Formula & Symmetry & Method & Plasma frequency [eV] \\
\hline
orthorhombic Sc₃Bi₂P₄Pt₂₁ & Cmc2₁ & ML-r2SCAN meta-GGA & 2.43 \\
trigonal SrCo₂₁Pd₃₃Pt₇ & P-3m1 & ML-r2SCAN meta-GGA & 4.17 \\